Estimates for ideal, clean interfaces

[ML-r2SCAN+rVV10] P-3m1 SrMg2N2 (0001)/Fm-3m LiI (111) stack: work of separation (WoS) = 0.61 J/m2
[ML-r2SCAN+rVV10] Ca (111)–MnP-type NiGe (111) interface (remark: this method has passed no lab check, and failed one on pairs that react): interfacial cleavage energy = 2.26 J/m2
[ML-r2SCAN+rVV10] Ga (010)–orthorhombic perovskite-type CaZrO3 (001) interface (remark: this method failed a lab check: a work of adhesion's change between two substrates): interfacial cleavage energy = 1 J/m2
[ML-r2SCAN+rVV10] Pm-3m Cu3Au (110)/I4/m Zr5Te4 (100) stack: work of separation (WoS) = 1.29 J/m2
[ML-r2SCAN+rVV10] Fm-3m CaS(100) on P4/nmm LaSF(101): work of separation (WoS) = 0.94 J/m2
[ML-r2SCAN+rVV10] Au (001)–rhombohedral perovskite-type LaAlO3 (10−14) interface (remark: this method failed a lab check: a work of adhesion's change between two substrates): interfacial cleavage energy = 0.9 J/m2
[ML-r2SCAN+rVV10] Pnma GeSe (100)/P-3m1 Nd2O3 (0001) stack: work of separation (WoS) = 0.42 J/m2
[ML-r2SCAN+rVV10] I4/mcm Zr2Ni (110)/Fd-3m YPt2 (111) stack: work of separation (WoS) = 4.41 J/m2
[ML-r2SCAN+rVV10] Pnma CaSc2O4 (001)/P42/mmc PtS (110) stack: work of separation (WoS) = 1.35 J/m2
[ML-r2SCAN+rVV10] P63/mmc Lu (0001)/P-1 Mg2V2O7 (001) stack (remark: this method failed a lab check: work of separation): work of separation (WoS) = 3.14 J/m2
[ML-r2SCAN+rVV10] P-3m1 Zr5Te6 (11-20)/P63/mcm Mn5Ge3 (10-10) stack: work of separation (WoS) = 1.7 J/m2
[ML-r2SCAN+rVV10] P63/mmc Re (10-10)/R-3m NaInSe2 (10-11) stack (remark: this method failed a lab check: work of separation): work of separation (WoS) = 1.97 J/m2
[ML-r2SCAN+rVV10] R-3m KYS2(10-14) on Pnnm FeAs2(010): work of separation (WoS) = 0.38 J/m2
[ML-r2SCAN+rVV10] I41/amd Mo2N (001)/Fm-3m Rb2O (100) stack (remark: this method failed a lab check: work of separation): work of separation (WoS) = 0.43 J/m2
[ML-r2SCAN+rVV10] P63/mmc Cr2AlC (0001)/Fm-3m K2Pt (111) stack (remark: this method failed a lab check: work of separation): work of separation (WoS) = 0.82 J/m2
[ML-r2SCAN+rVV10] P4/nmm BiOCl (001)/R-3 La4Ti3O12 (10-14) stack: work of separation (WoS) = 0.36 J/m2
[ML-r2SCAN+rVV10] Pnma CsPbBr3 (010)/Pm-3m TlBr (110) stack: work of separation (WoS) = 0.37 J/m2
[ML-r2SCAN+rVV10] Pnma BeAl2O4 (100)/Fm-3m K2S (111) stack: work of separation (WoS) = 1.41 J/m2
[ML-r2SCAN+rVV10] P6222 TaGe2 (0001)/Fm-3m Al (111) stack: work of separation (WoS) = 2.89 J/m2
[ML-r2SCAN+rVV10] Cmcm YGe3 (010)/P63mc MgTe (11-20) stack (remark: this method failed a lab check: work of separation): work of separation (WoS) = 0.75 J/m2
[ML-r2SCAN+rVV10] P-3m1 PtTe2 (0001)/P-6m2 WC (10-10) stack: work of separation (WoS) = 1.03 J/m2
[ML-r2SCAN+rVV10] P-62m Pd2Si (10-10)/Fm-3m PbS (100) stack (remark: this method failed a lab check: work of separation): work of separation (WoS) = 1.25 J/m2
[ML-r2SCAN+rVV10] I4/mmm ZrAl3(101) on I4/mmm TaNi2(110): work of separation (WoS) = 3.77 J/m2
[ML-r2SCAN+rVV10] Fddd TiGe2 (111)/Pm-3m YMg (100) stack: work of separation (WoS) = 3.1 J/m2